Machine-learning estimates, not calculations

[surrogate HSE06] alpha-Al₂O₃, complex of C replacing Al and K replacing Al (remark: shallow levels aren't counted): (2-/3-) thermodynamic transition level below the conduction band edge = 2.28 eV
[ML-estimated HSE06] InGaZnO4 in P2/m, Be on Zn's site next to Fe on Ga's site, an ordered alloy (remark: shallow levels aren't counted): (0/-) thermodynamic transition level below the conduction band edge = 0.26 eV